Estimated by a model fitted to DFT

At the surrogate r²SCAN+rVV10 level, the Ta2AlC(0001) (P63/mmc)/AgInO2(01-12) (R-3m) interface (remark: this method failed a lab check: work of separation) shows an interfacial work of separation of 3.19 J/m². According to surrogate r²SCAN+rVV10, the Ba2SnO4(001) (I4/mmm)/ZnRh2O4(100) (Fd-3m) interface has an interfacial work of separation of 1.7 J/m². At the surrogate r²SCAN+rVV10 level, the IrO2(100) (P42/mnm)/MgB2(10-10) (P6/mmm) interface shows an interfacial work of separation of 4.02 J/m². According to surrogate r²SCAN+rVV10, the Ta2AlC(0001) (P63/mmc)/SrN6(011) (Fddd) interface (remark: this method failed a lab check: work of separation) has an interfacial work of separation of 2.02 J/m². At the surrogate r²SCAN+rVV10 level, the Mo2C(101) (Pbcn)/Pr2O2Se(0001) (P-3m1) interface (remark: this method failed a lab check: work of separation) shows an interfacial work of separation of 1.99 J/m². At the surrogate r²SCAN+rVV10 level, I4/mcm CuAl2(101) on I-42m Ag2ZnSnS4(110) (remark: this method failed a lab check: work of separation) shows an interfacial work of separation of 1.4 J/m². According to surrogate r²SCAN+rVV10, the ZrW2(100) (Fd-3m)/Pd7Se4(010) (P21212) interface has an interfacial work of separation of 4.56 J/m². According to surrogate r²SCAN+rVV10, Ccce AuSn4(110) on Fm-3m MgO(100) (remark: this method failed a lab check: work of separation) has an interfacial work of separation of 0.36 J/m². According to surrogate r²SCAN+rVV10, the Y2Ge2O7(001) (P43212)/Ba2PbO4(001) (I4/mmm) interface has an interfacial work of separation of 0.93 J/m². According to surrogate r²SCAN+rVV10, the SrHg(100) (Pm-3m)/HfO2(100) (P42/nmc) interface (remark: this method failed a lab check: work of separation) has an interfacial work of separation of 1.19 J/m². According to surrogate r²SCAN+rVV10, the Ni3Si(111) (Pm-3m)/LaPd3(111) (Pm-3m) interface has an interfacial work of separation of 3.05 J/m². At the surrogate r²SCAN+rVV10 level, the TaAs2(10-1) (C2/m)/Nb(110) (Im-3m) interface shows an interfacial work of separation of 3.04 J/m². According to surrogate r²SCAN+rVV10, the CeO2(111) (Fm-3m)/BP(111)B (F-43m) interface has an interfacial work of separation of 1.19 J/m². At the surrogate r²SCAN+rVV10 level, the Au(110) (Fm-3m)/LiGa(110) (Fd-3m) interface shows an interfacial work of separation of 2.28 J/m². According to surrogate r²SCAN+rVV10, C2/m Ni3Sn4(001) on Pm-3m CsPbCl3(100) (remark: this method failed a lab check: work of separation) has an interfacial work of separation of 0.56 J/m². At the surrogate r²SCAN+rVV10 level, TiAl(101)/Al2SiO5(001) (remark: this method failed a lab check: a work of adhesion's change between two substrates) shows an interfacial work of separation of 1.26 J/m². At the surrogate r²SCAN+rVV10 level, the ZrRu(110) (Pm-3m)/AuSn(10-11) (P63/mmc) interface shows an interfacial work of separation of 2.87 J/m². According to surrogate r²SCAN+rVV10, the CuAu(110) (P4/mmm)/GeF2(011) (P212121) interface (remark: this method failed a lab check: work of separation) has an interfacial work of separation of 0.52 J/m². According to surrogate r²SCAN+rVV10, the YB12(100) (Fm-3m)/KF(100) (Fm-3m) interface (remark: this method failed a lab check: work of separation) has an interfacial work of separation of 0.52 J/m². According to surrogate r²SCAN+rVV10, the ScNi2(111) (Fd-3m)/Li3Sb(111) (Fm-3m) interface (remark: this method failed a lab check: work of separation) has an interfacial work of separation of 1.68 J/m². At the surrogate r²SCAN+rVV10 level, the Mg(10-10) (P63/mmc)/AgScO2(01-12) (R-3m) interface (remark: this method failed a lab check: work of separation) shows an interfacial work of separation of 1.35 J/m². At the surrogate r²SCAN+rVV10 level, the PbBrF(001) (P4/nmm)/Cu2CdGeSe4(001) (I-42m) interface shows an interfacial work of separation of 0.35 J/m². According to surrogate r²SCAN+rVV10, P63/mmc Tb(0001) on Im-3m Nb(100) has an interfacial work of separation of 3.12 J/m². According to surrogate r²SCAN+rVV10, the CdCl2(0001) (R-3m)/GaN(0001)A (P63mc) interface has an interfacial work of separation of 0.46 J/m².